Estimated by a model fitted to DFT

- rock-salt magnesium oxide, Zr_Mg–Sr_Mg complex: ML-predicted HSE06 (remark: shallow levels aren't counted) double donor level (1+/2+) above Ev 4.69 eV
- InGaZnO₄ (IGZO) (space group P2/m, No. 10), P_Zn–Mn_Ga complex, an ordered alloy: estimated HSE06 complex binding energy (Mn_Ga (q = 0) + P_Zn (q = +1) ⇌ (Mn_Ga-P_Zn) (q = +1), energy released on pairing) 0.21 eV